Task: estimate the ML-DFT-r2SCAN result for the YNi5As2 (010) surface (Immm, #71).
Answer: surface energy 1.46 J m-2

Task: estimate the ML-r²SCAN with HSE06 band edges result for the TaRh3/O-terminated diamond(111) interface (remark: this method failed a lab check).
Answer: n-SBH 3.65 eV

Q: What does ML-r²SCAN+rVV10 give for ordered K1.5Rb0.5Sb2.25As0.75 (P-43n, #218)?
A: The estimated energy band gap is 1.29 eV.

Task: estimate the ML-DFT-r2SCAN result for a pair of Ba_Ti and Ti_Ba antisite defects in Ba4TiO6 (R-3c, #167) (charge: 0).
Answer: E_f (close antisite pair) 3.57 eV

Q: What does ML-r²SCAN+U+rVV10 give for CaMgAg4F16 (C2, #5)?
A: The elastic shear modulus is 15.0 GPa.

Q: What does ML-DFT-r2SCAN give for Mo2H (P-31m)?
A: The average linear thermal expansivity at room temperature is 6.4 10⁻⁶/K.

Q: What does ML-DFT-HSE06 give for Na_i in ordered K0.5Na0.5BaBO3 (C2/m, #12) (remark: further charges may be stable)?
A: The (1−/0) acceptor level above the valence band is 4.95 eV.

Q: What does ML-DFT-r2SCAN give for a pair of Rh_Bi and Bi_Rh antisite defects in CoRhBi (P4/nbm, #125) (charge: 0)?
A: The E_f (close antisite pair) is 2.24 eV.